Surrogate-model predictions

hexagonal VB2 (10-11)/orthorhombic CaBr2 (100) interface by ML-estimated r2SCAN+rVV10 (remark: this method failed a lab check: work of separation) → W_sep 0.4 J/m2
tetragonal Zr3Te (110)/hexagonal NbAu2 (11-20) interface by ML-estimated r2SCAN+rVV10 → W_sep 4.1 J/m2
cuprite Cu2O (110)/tetragonal Cu2ZnGeS4 (110) interface by ML-estimated r2SCAN+rVV10 → W_sep 1.2 J/m2
loellingite FeAs2 (010)/cubic AlAs (110) interface by ML-estimated r2SCAN+rVV10 → W_sep 0.8 J/m2
α-Ti3AlC2 (0001)/CsCl-type YbIn (111) interface by ML-estimated r2SCAN+rVV10 → W_sep 3 J/m2
P63/mmc CaIn2P2(0001) on Fm-3m Cs2TeBr6(111) by ML-estimated r2SCAN+rVV10 → W_sep 1 J/m2
cubic BN (100)/monoclinic ZrSe3 (001) interface by ML-estimated r2SCAN+rVV10 → W_sep 0.5 J/m2
tetragonal TiSb2 (110)/antifluorite Na2O (110) interface by ML-estimated r2SCAN+rVV10 (remark: this method failed a lab check: work of separation) → W_sep 1 J/m2
Pm-3m YbHg(100) on R-3m BaTiF6(01-12) by ML-estimated r2SCAN+rVV10 (remark: this method failed a lab check: work of separation) → W_sep 1.4 J/m2
Pnma Ru2Si(001) on P6/mmm VB2(10-12) by ML-estimated r2SCAN+rVV10 → W_sep 4.6 J/m2
orthorhombic PbO (100)/foordite SnNb2O6 (100) interface by ML-estimated r2SCAN+rVV10 → W_sep 0.3 J/m2
AgMg (110) on a Ni2Si (100) substrate by ML-estimated r2SCAN+rVV10 (remark: this method has passed no lab check, and failed one on pairs that react) → W_sep 2.5 J/m2
cubic BeS (110)/rhombohedral ZnPtF6 (01-12) interface by ML-estimated r2SCAN+rVV10 → W_sep 0.7 J/m2
tetragonal Zr3Ge (100)/orthorhombic Ru2Si (010) interface by ML-estimated r2SCAN+rVV10 → W_sep 4.1 J/m2
Pnma CoB(001) on Fm-3m SrO(100) by ML-estimated r2SCAN+rVV10 (remark: this method failed a lab check: work of separation) → W_sep 1.1 J/m2
tetragonal TaP (101)/cubic GeTe (100) interface by ML-estimated r2SCAN+rVV10 (remark: this method failed a lab check: work of separation) → W_sep 1.7 J/m2